Machine-learning estimates, not calculations

ML-r²SCAN+rVV10 gives the TiN(100) [Fm-3m]/AcH2(111) [Fm-3m] interface a work of separation of 1.05 J/m².

ML-r²SCAN+rVV10 gives the MnPt(001) [P4/mmm]/Al5C3N(0001) [P6_3/mmc] interface (remark: this method failed a lab check: work of separation) a work of separation of 1.93 J/m².